Estimated by a model fitted to DFT

With ML-predicted HSE06, we obtain for Ca on Al's site next to interstitial K in wurtzite AlN (space group P63mc) (remark: shallow levels aren't counted) a transition level above valence band (+2/+1) of 0.09 eV. Calculations on the N-As pair (N_O–As_Hf) in baddeleyite-type hafnium dioxide with surrogate HSE06 yield a binding energy (positive if they attract) (As_Hf(+1) + N_O(+5) → As_Hf–N_O(+6)) of -0.01 eV. With surrogate HSE06, we obtain for Cu on Si's site next to F on O's site in alpha-quartz SiO2 (space group P3221) a binding energy (positive if they attract) (Cu_Si(-3) + F_O(+1) → Cu_Si–F_O(-2)) of 4.89 eV. With ML-estimated HSE06, we obtain for the Na-Ga pair (Na_Zr–Ga_Zr) in ordered Hf0.5Zr0.5O2 (space group Pc) (chemically ordered alloy) a binding energy (positive if they attract) (Ga_Zr(-1) + Na_Zr(-3) → Ga_Zr–Na_Zr(-4)) of -0.2 eV. Calculations on the Sb-Ga pair (Sb_Si–Ga_C) in 4H-silicon carbide with surrogate HSE06 yield a binding energy (positive if they attract) (Ga_C(-1) + Sb_Si(+1) → Ga_C–Sb_Si(0)) of 0.62 eV. With surrogate HSE06, we obtain for the Sc-Al pair (Sc_Si–Al_Si) in β-silicon nitride a binding energy (positive if they attract) (Al_Si(-1) + Sc_Si(-1) → Al_Si–Sc_Si(-2)) of -0.74 eV. With ML-predicted HSE06, we obtain for the Cl-La pair (Cl_i–La_Zr) in monoclinic zirconium oxide a binding energy (positive if they attract) (La_Zr(0) + Cl_i(+1) → La_Zr–Cl_i(+1)) of 0.95 eV. With ML-estimated HSE06, we obtain for the Te-Ca pair (Te_N–Ca_Ga) in alpha-gallium(III) nitride (remark: shallow levels aren't counted) a transition level above valence band (+1/0) of 0.93 eV. Calculations on the Sn-C pair (Sn_Al–C_Al) in α-aluminium oxide with surrogate HSE06 (remark: shallow levels aren't counted) yield a transition level below conduction band (-4/-5) of 0.09 eV. With ML-predicted HSE06, we obtain for the complex formed by an interstitial vanadium atom and substitutional Ge in diamond cubic silicon (space group Fd-3m) a binding energy (positive if they attract) (Ge_Si(0) + vanadium_i(0) → Ge_Si–vanadium_i(0)) of 0.03 eV. Calculations on Au_i migration in TiO2 (titania) (space group P4_2/mnm) (rutile, 1- charge state) with ML-r²SCAN yield a migration barrier of 1.13 eV. With ML-estimated HSE06, we obtain for the Si-Ca pair (Si_Ge–Ca_Ge) in alpha-quartz germanium oxide (remark: shallow levels aren't counted) a transition level below conduction band (0/-1) of 3.15 eV. With estimated HSE06, we obtain for Cl on O's site next to interstitial O in hexagonal La2O3 (space group P-3m1) (remark: shallow levels aren't counted) a transition level above valence band (-2/-3) of 5.22 eV. Calculations on the Y-Cu pair (Y_Sn–Cu_Sn) in α-stannous oxide (space group P4/nmm) with surrogate HSE06 (remark: shallow levels aren't counted) yield a transition level above valence band (+1/0) of 0.03 eV. Calculations on Ta migration by the interstitial mechanism in InGaZnO4 (space group P2/m) (ordered crystalline, charge +3) with estimated r²SCAN yield a migration barrier of 1.22 eV. Calculations on the Li-Ge pair (Li_i–Ge_Zn) in zinc blende ZnSe (space group F-43m) with surrogate HSE06 yield a binding energy (positive if they attract) (Ge_Zn(0) + Li_i(+1) → Ge_Zn–Li_i(+1)) of 0.25 eV.